Crystal  Functional  Remark  Result
Ga0.875In0.125P/AlP interface, pseudomorphic on GaP(001)  ML-HSE06+SOC  this method failed a lab check  VBO (In0.125Ga0.875P − AlP) 0.66 eV
In0.5625Al0.125Ga0.3125P/GaSb0.9375As0.0625 interface, pseudomorphic on AlP0.3125Sb0.6875(110)  ML-HSE06+SOC  this method failed a lab check  VBO (In0.5625Al0.125Ga0.3125P − GaAs0.0625Sb0.9375) -1.06 eV
Ga0.25In0.75P/AlSb0.375As0.625 interface, pseudomorphic on GaAs(001)  ML-HSE06+SOC  this method failed a lab check  VBO (In0.75Ga0.25P − AlAs0.625Sb0.375) -0.54 eV
GaAs0.375P0.625/In0.5Al0.125Ga0.375P on GaAs(001)  ML-HSE06+SOC  this method failed a lab check  VBO (GaAs0.375P0.625 − In0.5Al0.125Ga0.375P) 0.36 eV
AlP0.625As0.375/Ga0.875Al0.125As interface, pseudomorphic on In0.5Al0.5P(001)  ML-HSE06+SOC  this method failed a lab check  VBO (AlAs0.375P0.625 − Al0.125Ga0.875As) -0.69 eV
AlSb0.6875P0.3125/InSb0.1875P0.8125 interface, pseudomorphic on CdSe0.6875Te0.3125(110)  ML-HSE06+SOC  this method failed a lab check  VBO (AlP0.3125Sb0.6875 − InP0.8125Sb0.1875) 0.10 eV
MgSe/InAs on GaSb(001)  ML-HSE06+SOC  this method failed a lab check  VBO (MgSe − InAs) -1.66 eV
Ga0.1875In0.8125As/AlP0.5As0.5 interface, pseudomorphic on GaP(001)  ML-HSE06+SOC  this method failed a lab check  VBO (In0.8125Ga0.1875As − AlAs0.5P0.5) 1.16 eV
In0.375Ga0.625As0.875Sb0.125/Al0.375Ga0.625As0.5625Sb0.4375 on In0.05Ga0.95As(001)  ML-HSE06+SOC  this method failed a lab check  VBO (In0.375Ga0.625As0.875Sb0.125 − Al0.375Ga0.625As0.5625Sb0.4375) -0.05 eV
Ge0.8125Si0.1875/Ge0.21875Si0.78125 interface, pseudomorphic on Si(001)  ML-HSE06+SOC  this method failed a lab check  VBO (Si0.1875Ge0.8125 − Si0.78125Ge0.21875) 0.62 eV
ZnSe0.125S0.875/Zn0.5625Mg0.4375S0.625Se0.375 interface, pseudomorphic on GaAs(001)  ML-HSE06+SOC  this method failed a lab check  VBO (ZnS0.875Se0.125 − Zn0.5625Mg0.4375S0.625Se0.375) 0.31 eV
GaAs0.875P0.125/AlAs on In0.375Al0.625As(001)  ML-HSE06+SOC  this method failed a lab check  VBO (GaAs0.875P0.125 − AlAs) 0.57 eV
AlAs/GaP interface, pseudomorphic on InP(001)  ML-HSE06+SOC  this method failed a lab check  VBO (AlAs − GaP) -0.35 eV
In0.375Ga0.625As/InP0.6875Sb0.3125 on GaAs(110)  ML-HSE06+SOC  this method failed a lab check  VBO (In0.375Ga0.625As − InP0.6875Sb0.3125) -0.42 eV
Ga0.5In0.5As/In0.125Al0.6875Ga0.1875P interface, pseudomorphic on GaSb(001)  ML-HSE06+SOC  this method failed a lab check  VBO (In0.5Ga0.5As − In0.125Al0.6875Ga0.1875P) 0.38 eV
Zn0.4375Cd0.375Mg0.1875S0.1875Te0.8125/In0.5Ga0.5Sb on MgTe(110)  ML-HSE06+SOC  this method failed a lab check  VBO (Zn0.4375Cd0.375Mg0.1875S0.1875Te0.8125 − In0.5Ga0.5Sb) -0.90 eV